Properties predicted by machine learning for real and hypothetical materials (not first-principles results):

ML-DFT-r2SCAN predicts that the (012) face of C4H6Mn2O6 [P21/c, monoclinic] has an ionization potential of 4.5 eV.